Estimated by a model fitted to DFT

{"formula": "NbAs₂(20-1) with a TiAl₃(001) overlayer", "xc": "estimated r²SCAN+rVV10", "work per unit area to separate the interface into two free surfaces [J m⁻²]": 2.91}
{"formula": "C2/m Gd3BiO3(100) on Fm-3m NaBr(100)", "xc": "estimated r²SCAN+rVV10", "work per unit area to separate the interface into two free surfaces [J m⁻²]": 0.35}
{"formula": "P4/nmm PbBrF(001) on F-43m BP(100)", "xc": "estimated r²SCAN+rVV10", "work per unit area to separate the interface into two free surfaces [J m⁻²]": 0.25}
{"formula": "P63/mmc Er(0001) on I41md NbAs(103)", "xc": "estimated r²SCAN+rVV10", "work per unit area to separate the interface into two free surfaces [J m⁻²]": 3.04}
{"formula": "La(111) on HfO2(101) (tetragonal zirconia structure)", "xc": "estimated r²SCAN+rVV10", "remark": "this method failed a lab check: a work of adhesion's change between two substrates", "reversible work per unit area to separate the interface into two free surfaces [J m⁻²]": 1.45}
{"formula": "P4/mmm TiAlN2(001) [rock salt (100)] on Fm-3m Co2MnGa(111)", "xc": "estimated r²SCAN+rVV10", "work per unit area to separate the interface into two free surfaces [J m⁻²]": 3.64}
{"formula": "W₂C(010) with an YB₁₂(111) overlayer", "xc": "estimated r²SCAN+rVV10", "work per unit area to separate the interface into two free surfaces [J m⁻²]": 5.45}
{"formula": "Fe(110) on B-ended ScB2(11−21) (aluminium diboride structure)", "xc": "estimated r²SCAN+rVV10", "remark": "this method has passed no lab check, and failed one on pairs that react", "reversible work per unit area to separate the interface into two free surfaces [J m⁻²]": 4.66}
{"formula": "I4/mcm W5Si3(110) on Pm-3m Ti3InN(110)", "xc": "estimated r²SCAN+rVV10", "work per unit area to separate the interface into two free surfaces [J m⁻²]": 4.31}
{"formula": "HfMo₂(111) with a Rh₂P(100) overlayer", "xc": "estimated r²SCAN+rVV10", "work per unit area to separate the interface into two free surfaces [J m⁻²]": 5.87}
{"formula": "film of Ni(111) on Sb₂O₃(100) (valentinite structure)", "xc": "estimated r²SCAN+rVV10", "remark": "this method failed a lab check: a work of adhesion's change between two substrates", "reversible work per unit area to separate the interface into two free surfaces [J m⁻²]": 0.76}
{"formula": "P63/mmc Mo2GaC(0001) on P-3m1 SnS2(0001)", "xc": "estimated r²SCAN+rVV10", "remark": "this method failed a lab check: work of separation", "work per unit area to separate the interface into two free surfaces [J m⁻²]": 3.01}